Predictions of a model fitted to DFT for real and hypothetical materials (not calculations)

Compound  Space group  System  Theory  Remark  Result
Ca2MnAlVSnRh2  R-3m  -  ML-DFT-r2SCAN  -  bulk modulus 84 GPa
C2/c Y2SiO5(10-1) on P63cm GdInO3(10-10)  -  -  ML-r²SCAN+rVV10 with HSE06 band edges  4f levels left out  valence offset (film less substrate) -0.48 eV
CaMg$_2$Sb$_2$(0001) with a MgPd(100) overlayer  -  -  ML-r²SCAN+rVV10 with HSE06 band edges  this method failed a lab check  electron barrier 0.66 eV
Cs$_2$Pt$_3$Se$_4$ (cesium platinum selenide)  Fmmm  (115) surface plane  ML-DFT-r2SCAN  -  surface energy 0.26 J/m2
AlGaP (Al content 81.25%)–In$_{0.125}$Al$_{0.8125}$Ga$_{0.0625}$As heterointerface, (001) orientation, at the in-plane lattice constant of InP  -  -  ML-HSE06 + SOC  this method failed a lab check  electron barrier from the first layer into the second 0.43 eV
amorphous Sb49Hf45Al6 oxynitride with 35% N  -  -  ML-r²SCAN+rVV10  a learned potential made the glass  Young's modulus 105 GPa
Zn$_2$SrO$_3$ (zinc strontium oxide)  C2/c  -  ML-DFT-r2SCAN  -  energy of formation -2.06 eV/atom
Cu(001) on SrMoO$_4$(112) (scheelite structure)  -  -  ML-r²SCAN+rVV10 with HSE06 band edges  -  electron barrier 0.92 eV
Si0.46875Ge0.4375Sn0.09375/Si0.375Ge0.625 on Si(001)  -  -  ML-HSE06 + SOC  this method failed a lab check  electron barrier from the first layer into the second 0.09 eV
non-crystalline silicon scandium aluminum oxynitride (Sc/(Si+Sc+Al) = 0.09, Al/(Si+Sc+Al) = 0.05, N/(N+O) = 0.18)  -  -  ML-DFT-HSE06  a learned potential made the glass  predicted gap with tail states 4.67 eV
intermetallic Tb$_3$Fe$_3$Ga$_8$  Immm  neutral gallium vacancy defect (VGa), Ga-rich  ML-DFT-r2SCAN  -  defect formation energy 1.43 eV
KF(100) with a Cd(0001) overlayer, lattice match 2  -  -  ML-r²SCAN+rVV10 with HSE06 band edges  this method failed a lab check  electron barrier 3.31 eV
Li$_{16}$SiGe$_7$Sb$_2$As$_{14}$  Ibam  -  ML-DFT-r2SCAN  -  electronic permittivity by r2SCAN 10.0
Sc in Co at 700 K  -  -  ML-DFT-r2SCAN  -  free energy of segregation to grain boundaries -0.78 eV
intermetallic La$_2$Pd$_6$Au(10-10) surface  P-3m1  -  ML-DFT-r2SCAN  -  surface energy 1.27 J/m2
BaSmAlO$_4$ (barium samarium aluminum oxide)  P2$_1$2$_1$2$_1$  -  ML-DFT-r2SCAN  -  shear modulus 64 GPa
a-Lu$_{0.6}$Al$_{0.4}$O$_{1.5}$ on a GaN substrate  -  -  ML-r²SCAN with hybrid band edges  a learned potential made the glass; this method failed a lab check  electron barrier 1.79 eV
RuSb$_2$Te(010) surface  Immm  -  ML-r²SCAN+rVV10  -  work function 4.72 eV
Y$_7$Zr$_2$S$_2$ (yttrium zirconium sulfide)  Imm2  -  ML-DFT-r2SCAN  -  plasma frequency 1.45 eV
Mn5Cr5Ni2O17  C2/m  -  ML-r²SCAN+U  -  mean electron mass 3.0 m_e
ZnPuTaO$_6$ (zinc plutonium tantalum oxide)  P4$_2$nm  -  ML-DFT-r2SCAN  -  predicted band gap 1.16 eV
SrAcAgTe$_3$ (strontium actinium silver telluride)  Pnma  -  ML-r²SCAN+rVV10  -  shear modulus 17.9 GPa
In$_2$CuSnTe$_2$AsSe$_3$  I-4m2  -  ML-DFT-r2SCAN  -  predicted band gap 0.09 eV
AgMg(110) on LaAlO3(11−20) (rhombohedral perovskite structure)  -  -  ML-r²SCAN+rVV10  this method failed a lab check  work of separation 1.10 J/m²
Ti$_3$BeP$_5$ (titanium beryllium phosphide)  P-62m  -  ML-DFT-r2SCAN  -  shear modulus 82 GPa
RhGeTe  Pbca  I on Te's site  ML-DFT-HSE06  further charges may be stable  transition level above valence band (+1/0) 0.62 eV
Na$_2$TlAsBr$_6$  R-3  -  ML-r²SCAN+rVV10  -  hole mass 0.51 m_e
La11Y5O24  C2  -  ML-DFT-r2SCAN  -  mean electron mass 0.68 m_e
monolayer TiS3 on In(001)  -  -  ML-r²SCAN+rVV10 with HSE06 band edges  this method failed a lab check  electron barrier 0.19 eV
Sc$_3$Si (scandium silicide)  P4$_2$/n  (100) surface plane  ML-DFT-r2SCAN  -  work function 3.24 eV
Ba$_2$Nb$_5$BiN$_2$O$_{13}$  P-1  -  ML-r²SCANh  without LO-TO splitting  top optical phonon 971 cm-1
SiGe (Ge content 71.875%)–Ge heterointerface, (001) orientation, at the in-plane lattice constant of Si$_{0.6875}$Ge$_{0.3125}$  -  -  ML-HSE06 + SOC  this method failed a lab check  hole barrier from the first layer into the second -0.30 eV